Rough figures, taken from calculations and perturbed at random.

[approximate HSE06] The valence band offset (GaP less Si) for the interface of GaP grown on (001) silicon is -0.9 eV.
For a Σ3(112) grain boundary in Mo with O for its roomy atom, in a 2-fold cell, the segregation energy per defect expected from approximate r2SCAN (Ansatz, relaxing) is -0.3 eV.
What does approximate r2SCAN give for the activation energy of diffusion of V_{Ti}-mediated Mn_{Ti} diffusion in hcp Ti (P6₃/mmc)? about 3.14 eV.
Entry for the Li interstitial complexed with La incorporated on the Hf sublattice in m-HfO₂ (remark: some electrons of La_Hf–Li_i(-1) may be the host's own; some electrons of La_Hf–Li_i(-2) may be the host's own): approximate r2SCAN transition level above valence band (-1/-2) = about 4.7 eV.
If you need the binding energy (positive if they attract) (between neutral defects) for P on Ge's site next to P on Si's site in zinc-blende SiGe (F-43m, an ordered alloy) (remark: P_Ge–P_Si can rearrange into a lower defect; P_Si(+1) can rearrange into a lower defect), approximate HSE06 gives 0.59 eV.
What does approximate HSE06 give for the migration barrier (in all three dimensions) of V_{Te}-mediated P_{Te} diffusion in zinc-blende ZnTe (F4̄3m, -1 charge state)? 2.3 eV.
